Machine-learning estimates, not calculations

| compound | functional | remark | result |
|---|---|---|---|
| P21/m Ir4Si5(001) on Pbam Y4C5(100) | surrogate r2SCAN+rVV10 | - | interface separation energy 2.63 J/m² |
| cubic yttrium dodecaboride (100)/MoSi2-type TaNi2(110) | surrogate r2SCAN+rVV10 | - | interface separation energy 4.44 J/m² |
| pyrochlore bismuth ruthenate (100)/C15 LuIr2(100) | surrogate r2SCAN+rVV10 | - | interface separation energy 4.44 J/m² |
| C15 YPt2(100)/bcc potassium(111) | surrogate r2SCAN+rVV10 | - | interface separation energy 1.22 J/m² |
| cubic TbHg(110)/orthorhombic bismuth vanadate (010) | surrogate r2SCAN+rVV10 | this method failed a lab check: work of separation | interface separation energy 2.16 J/m² |
| tetragonal Mn2Au(001)/tetragonal niobium arsenide (101) | surrogate r2SCAN+rVV10 | - | interface separation energy 3.13 J/m² |
| Pm-3m SmRh(111) on Pm-3m FeNi3(111) | surrogate r2SCAN+rVV10 | - | interface separation energy 3.46 J/m² |
| A-type neodymium oxide (01-11)/tetragonal zinc diphosphide (001) | surrogate r2SCAN+rVV10 | - | interface separation energy 0.8 J/m² |
| Im-3m Mo(110) on Fm-3m CaF2(111) | surrogate r2SCAN+rVV10 | this method failed a lab check: work of separation | interface separation energy 0.54 J/m² |
| body-centered tetragonal indium(110)/MoSi2-type OsAl2(110) | surrogate r2SCAN+rVV10 | this method failed a lab check: work of separation | interface separation energy 2.08 J/m² |
| P63/mmc V2AlC(0001) on Fd-3m NdMg2(111) | surrogate r2SCAN+rVV10 | - | interface separation energy 2.98 J/m² |
| Im-3m Fe(100) on Fm-3m HgF2(110) | surrogate r2SCAN+rVV10 | this method failed a lab check: work of separation | interface separation energy 2.94 J/m² |
| C15 YNi2(111)/orthorhombic thorium disulfide (001) | surrogate r2SCAN+rVV10 | this method failed a lab check: work of separation | interface separation energy 2.2 J/m² |
| α-GaGeTe(0001)/hexagonal indium nitride (0001)A | surrogate r2SCAN+rVV10 | - | interface separation energy 0.53 J/m² |
| Fm-3m LaTe(100) on P6/mmm ZrB2(10-11) | surrogate r2SCAN+rVV10 | - | interface separation energy 2.12 J/m² |
| orthorhombic Pd3Te2(110)/cubic iron(100) | surrogate r2SCAN+rVV10 | - | interface separation energy 2.7 J/m² |
| bcc tantalum(110)/X1-La2SiO5(010) | surrogate r2SCAN+rVV10 | this method failed a lab check: work of separation | interface separation energy 1.28 J/m² |
| rhombohedral antimony(0001)/hexagonal chromium aluminum carbide (0001) | surrogate r2SCAN+rVV10 | - | interface separation energy 2.1 J/m² |
| V(110) on YTaO4(−111) (M′-fergusonite structure) | surrogate r2SCAN+rVV10 | this method failed a lab check: a work of adhesion's change between two substrates | work of interfacial separation per unit area 2.17 J/m² |
| rhombohedral RbLaS2(10-14)/tetragonal lead titanate (210) | surrogate r2SCAN+rVV10 | - | interface separation energy 1.18 J/m² |
| Y-terminated yttrium diboride (11−21)–vanadium(110) interface | surrogate r2SCAN+rVV10 | this method has passed no lab check, and failed one on pairs that react | work of interfacial separation per unit area 2.6 J/m² |
| tetragonal TiAlN2(001) [rock salt (100)]/D03 triiron silicide (100) | surrogate r2SCAN+rVV10 | - | interface separation energy 5.25 J/m² |
| Cmcm YGe(010) on Pnma SrCaSi(001) | surrogate r2SCAN+rVV10 | this method failed a lab check: work of separation | interface separation energy 1.23 J/m² |
| tetragonal InPS4(100)/monoclinic gallium oxide (100) | surrogate r2SCAN+rVV10 | - | interface separation energy 0.25 J/m² |
| trigonal Zr5Te6(10-10)/MAX-phase Ti2AlN(0001) | surrogate r2SCAN+rVV10 | - | interface separation energy 2.83 J/m² |
| Na(110) on Ta2C(01−11) (anti-CdI2 structure) | surrogate r2SCAN+rVV10 | this method has passed no lab check, and failed one on pairs that react | work of interfacial separation per unit area 1.28 J/m² |
| trigonal discandium carbide (0001)/cubic LuMg(110) | surrogate r2SCAN+rVV10 | - | interface separation energy 2.18 J/m² |
| delafossite PtCoO2(01-12)/cubic strontium fluoride (110) | surrogate r2SCAN+rVV10 | this method failed a lab check: work of separation | interface separation energy 0.71 J/m² |
| rhombohedral La4Ti3O12(10-14)/tetragonal calcium hydride chloride (001) | surrogate r2SCAN+rVV10 | - | interface separation energy 0.39 J/m² |
| Fm-3m Co2FeAl(110) on P63/mmc Tb(10-10) | surrogate r2SCAN+rVV10 | - | interface separation energy 3.44 J/m² |
| Cmcm NbB(001) on I-42d AgGaS2(110) | surrogate r2SCAN+rVV10 | this method failed a lab check: work of separation | interface separation energy 2.11 J/m² |
| CsCl-type HoHg(111)/cubic iridium(111) | surrogate r2SCAN+rVV10 | - | interface separation energy 3.88 J/m² |